Output of a DFT surrogate for materials that may not exist.

Task: estimate the ML-r2SCAN+rVV10 result for orthorhombic U4CN8 [Immm].
Answer: bulk modulus K 187 GPa

Q: What does ML-DFT-r2SCAN give for orthorhombic lead(II) molybdate [Cmcm]?
A: The bulk modulus K is 38.5 GPa.

Task: estimate the ML-r2SCAN+rVV10 result for orthorhombic lithium nitrate [Pbca].
Answer: bulk modulus K 32.8 GPa

Q: What does ML-DFT-r2SCAN give for orthorhombic Na3TlBAuS5 [Cmmm]?
A: The bulk modulus K is 24.9 GPa.